Estimates, from a fitted model

Columns: ML-estimated elastic stiffness constant C44 [gigapascals]; ML-estimated heat of formation [eV/atom]; ML-estimated incompressibility [GPa]; ML-estimated thermal conductivity [W/(m K)]
Mg₀.₄₇Cd₀.₅₃Ni₁.₂₅Sb: 43.1, -0.33, 95, 29.6
Fe₀.₂₄Cr₀.₇₆: 106, 0.08, 206, 9.1
Cs₉Fe₄Br₂₁: 5.3, -1.48, 13.1, 0.73
CaCuC₂O₆: 32.5, -1.88, 84, 3.77
BaTbScCuO₅: 63, -3.07, 131, 2.24
Mg₀.₉₇Cr₀.₀₃O₂H₂: 22.4, -1.91, 40.7, 13.6
ErFe₂Ga₂C (I4/mmm): 62, -0.40, 142, 6.7
Mg₃Fe₂Al₁₈ (Fd-3m): 49.1, -0.14, 88, 18.2